Estimates from a network trained on simulations (not first-principles results).

Within ML-r2SCAN meta-GGA, Mg$_7$Cu$_2$ (space group P$\bar{3}$m1, no. 164) is found to have a ρλ product along the best axis of 12 ×10⁻¹⁶ Ω m².

Ga2Ni3AsPt3 (space group P-4m2) was studied in ML-r2SCAN meta-GGA, where its ρλ product along the best axis equals 13 ×10⁻¹⁶ Ω m².